Calculated results with some random noise added

approximate HSE06 hybrid DFT predicts that the Y_Zr–C_O pair in monoclinic zirconium(IV) oxide has a (+3/+2) triple donor level below the conduction band of 2.38 eV.